Surrogate-model predictions

ML-predicted r2SCAN+rVV10 predicts that Fm3̄m Ir(110) on top of Fd3̄m YPt₂(111) has a work per unit area to separate the interface into two free surfaces of 4.8 J m-2. ML-predicted r2SCAN+rVV10 predicts that Fm-3m Pd(100) on P-3m1 PtSe2(0001) has a work per unit area to separate the interface into two free surfaces of 1.8 J m-2. ML-predicted r2SCAN+rVV10 gives C2/m Ni3Sn4(001) on Pca21 PtGeSe(010) (remark: this method failed a lab check: work of separation) a work per unit area to separate the interface into two free surfaces of 1.3 J m-2. ML-predicted r2SCAN+rVV10 gives Pm3̄m MgPd(110) on top of Fm3̄m TiN(100) a work per unit area to separate the interface into two free surfaces of 1.6 J m-2. ML-predicted r2SCAN+rVV10 gives Pmn2₁ TaIrTe₄(001) on top of Pnma Ru₂Si(100) a work per unit area to separate the interface into two free surfaces of 1.9 J m-2. ML-predicted r2SCAN+rVV10 predicts that P6/mmm BaAg₅(0001) on top of P4₂/mnm TaO₂(100) has a work per unit area to separate the interface into two free surfaces of 1.1 J m-2. ML-predicted r2SCAN+rVV10 predicts that C2/m Nb₆C₅(110) on top of I4/mmm OsAl₂(001) (remark: this method failed a lab check: work of separation) has a work per unit area to separate the interface into two free surfaces of 3 J m-2. ML-predicted r2SCAN+rVV10 gives Pm-3m Pd3Sn(100) on P-421m BaTe3(001) (remark: this method failed a lab check: work of separation) a work per unit area to separate the interface into two free surfaces of 1.9 J m-2.